Estimated by a model fitted to DFT

ML-predicted r2SCAN+rVV10 run on orthorhombic PtF4(110) on a scheelite-type SrZnF4(101) substrate finished: work of separation (WoS) = 1.22 J m⁻²
ML-predicted r2SCAN+rVV10 run on Tl(0001) deposited on Si-terminated V3Si(111) (remark: this method has passed no lab check, and failed one on pairs that react) finished: interfacial cleavage energy = 1.78 J m⁻²
ML-predicted r2SCAN+rVV10 run on orthorhombic Pd3B(001) on a hexagonal Hf(0001) substrate finished: work of separation (WoS) = 4.36 J m⁻²
ML-predicted r2SCAN+rVV10 run on tetragonal Hf5Te4(100) on a CsCl-type YbIn(110) substrate finished: work of separation (WoS) = 1.28 J m⁻²
ML-predicted r2SCAN+rVV10 run on AlB2-type YSi2(10-10) on a tetragonal ZrAl3(001) substrate finished: work of separation (WoS) = 3.05 J m⁻²
ML-predicted r2SCAN+rVV10 run on bcc Na(100) on an α-Pt2Si(112) substrate finished: work of separation (WoS) = 1.95 J m⁻²
ML-predicted r2SCAN+rVV10 run on bcc W(100) on a trigonal HfSe2(0001) substrate (remark: this method failed a lab check: work of separation) finished: work of separation (WoS) = 1.78 J m⁻²
ML-predicted r2SCAN+rVV10 run on tetragonal InBi(001) on a M-LiTa3O8(010) substrate (remark: this method failed a lab check: work of separation) finished: work of separation (WoS) = 0.46 J m⁻²
ML-predicted r2SCAN+rVV10 run on Pbcn Mo2C(111) on I4/mmm TiH2(112) finished: work of separation (WoS) = 3.13 J m⁻²
ML-predicted r2SCAN+rVV10 run on tetragonal ZnGa2Se4(100) on a tetragonal AgAuF4(100) substrate finished: work of separation (WoS) = 0.98 J m⁻²
ML-predicted r2SCAN+rVV10 run on Re(0001) deposited on LaGaO3(120) (remark: this method failed a lab check: a work of adhesion's change between two substrates) finished: interfacial cleavage energy = 1.66 J m⁻²
ML-predicted r2SCAN+rVV10 run on Pm-3m LaSn3(110) on Fm-3m Cu(100) finished: work of separation (WoS) = 2.01 J m⁻²